Estimated by a model fitted to DFT

According to estimated HSE, a complex of a substitutional aluminum impurity at the titanium site and a substitutional yttrium impurity at the strontium site in antiferrodistortive SrTiO3 has a binding energy (positive if they attract) (Fermi level at the conduction band's bottom) of -0.1 eV.

According to ML-r²SCAN, Ga migration by the interstitial mechanism in GeO2 [P3121] (α-quartz, charge -1) has a migration barrier of 1 eV.

According to estimated HSE, a complex of a substitutional scandium impurity at the zinc site and an interstitial nickel atom in ZnSe has a binding energy (positive if they attract) (Sc_Zn(+1) + Ni_i(+1) → Sc_Zn–Ni_i(+2)) of -0.32 eV.

At the ML-HSE level, a complex of a substitutional cadmium impurity at the indium site and a substitutional nitrogen impurity at the oxygen site in cubic In2O3 shows a binding energy (positive if they attract) (Cd_In(0) + N_O(+4) → Cd_In–N_O(+4)) of 2.38 eV.

According to ML-predicted HSE, a complex of a substitutional rhenium impurity at the aluminum site and an interstitial oxygen atom in AlN has a binding energy (positive if they attract) (between neutral defects) of 2.5 eV.

At the estimated HSE level, a complex of a substitutional arsenic impurity at the gallium site and a substitutional molybdenum impurity at the gallium site in β-Ga2O3 [No. 12] shows a binding energy (positive if they attract) (As_Ga(0) + Mo_Ga(+1) → As_Ga–Mo_Ga(+1)) of 0.16 eV.

At the estimated HSE level, a complex of a substitutional fluorine impurity at the carbon site and a substitutional iodine impurity at the carbon site in 4H-SiC shows a binding energy (positive if they attract) (Fermi level at the valence band's top) of -2.04 eV.

According to ML-HSE, a complex of a substitutional lutetium impurity at the hafnium site and a substitutional magnesium impurity at the hafnium site in monoclinic HfO2 (remark: shallow levels aren't counted) has a transition level above valence band (+2/+1) of 0.17 eV.

At the ML-estimated HSE level, a complex of a substitutional magnesium impurity at the gallium site and an interstitial hydrogen atom in GaN shows a binding energy (positive if they attract) (Mg_Ga(-1) + H_i(+1) → Mg_Ga–H_i(0)) of 1.12 eV.

At the surrogate HSE level, a complex of an interstitial lithium atom and an interstitial manganese atom in Si (remark: shallow levels aren't counted) shows a transition level above valence band (+2/+1) of 0.62 eV.

According to ML-predicted HSE, F on S's site next to interstitial Mn in 2H-WS2 [P63/mmc] has a binding energy (positive if they attract) (F_S(0) + Mn_i(+2) → F_S–Mn_i(+2)) of 0.53 eV.

According to ML-estimated HSE, a complex of a substitutional barium impurity at the silicon site and a substitutional carbon impurity at the oxygen site in quartz (SiO2) [No. 154] has a binding energy (positive if they attract) (Fermi level at the valence band's top) of 5.74 eV.

At the surrogate HSE level, a complex of a substitutional tungsten impurity at the boron site and an interstitial iron atom in h-BN [No. 194] (remark: shallow levels aren't counted) shows a transition level above valence band (0/-1) of 4.46 eV.

At the ML-HSE level, a complex of a substitutional bromine impurity at the oxygen site and a substitutional potassium impurity at the gallium site in InGaZnO4 [No. 10] (ordered alloy) (remark: shallow levels aren't counted) shows a transition level above valence band (+2/+1) of 0.39 eV.

According to ML-HSE, a complex of a substitutional scandium impurity and a substitutional tellurium impurity in C [No. 227] has a binding energy (positive if they attract) (Sc_C(-1) + Te_C(0) → Sc_C–Te_C(-1)) of 1.18 eV.

At the ML-estimated HSE level, a complex of a substitutional selenium impurity at the oxygen site and an interstitial chlorine atom in α-Al2O3 [No. 167] shows a binding energy (positive if they attract) (Se_O(+2) + Cl_i(+1) → Se_O–Cl_i(+3)) of 0.19 eV.

At the ML-HSE level, a complex of a substitutional nitrogen impurity at the oxygen site and a substitutional yttrium impurity at the hafnium site in HfZrO4 [No. 7] (ordered alloy) shows a binding energy (positive if they attract) (N_O(-1) + Y_Hf(-1) → N_O–Y_Hf(-2)) of -0.38 eV.

According to estimated HSE, a complex of a substitutional boron impurity at the silicon site and a hafnium-on-oxygen antisite defect in HfSiO4 [No. 141] has a binding energy (positive if they attract) (B_Si(-1) + Hf_O(+4) → B_Si–Hf_O(+3)) of 4.12 eV.

According to ML-r²SCAN, vanadium migration by the interstitial mechanism in SiGe [F-43m] (ordered zinc-blende, charge -1) has a migration barrier of 1.22 eV.

At the ML-HSE level, Si on Ga's site next to interstitial Cu in zinc-blende GaAs [F-43m] (remark: shallow levels aren't counted) shows a transition level above valence band (+2/0) of 0.88 eV.

According to ML-estimated HSE, a complex of a substitutional barium impurity at the lanthanum site and a substitutional phosphorus impurity at the oxygen site in A-type La2O3 (remark: shallow levels aren't counted) has a transition level above valence band (+6/+4) of 1.63 eV.

At the ML-HSE level, a complex of a substitutional lithium impurity at the titanium site and an oxygen-site vacancy in rutile TiO2 shows a binding energy (positive if they attract) (Li_Ti(-3) + v_O(+2) → Li_Ti–v_O(-1)) of 0.6 eV.

According to ML-predicted HSE, Lu on Zn's site next to Y on Zn's site in ZnTe [F-43m] has a binding energy (positive if they attract) (Lu_Zn(+1) + Y_Zn(-1) → Lu_Zn–Y_Zn(0)) of 0.45 eV.

According to ML-estimated HSE, nitrogen interstitial migration in MgO (q=+3) has a migration barrier of 1.44 eV.